A fitted model's guesses for possibly hypothetical materials.

ML-r²SCAN+rVV10 with HSE06 band edges run on Na2CdSiTe2S2 [C2, No. 5], V(Te), optimal growth conditions for forming the defect (remark: further charges may be stable) finished: E_form (EF at midgap) = 1.6 eV
ML-r²SCAN with HSE06 band edges run on Ca2Ge2AsP3 [C2], P vacancy, in the growth that favours it most (remark: further charges may be stable) finished: E_form (EF at midgap) = 1.6 eV
ML-r²SCAN with HSE06 band edges run on HfSnO4 [I4_1/amd, No. 141], V(O), optimal growth conditions for forming the defect (remark: further charges may be stable) finished: E_form (EF at midgap) = 0.6 eV
an ML model of the study of a defect (r²SCAN+rVV10, against HSE06's band edges) run on ZrSnO3 [R-3], Nb on Zr's site (remark: further charges may be stable) finished: mid-gap defect formation energy in the most favourable chemical-potential limit = 0.8 eV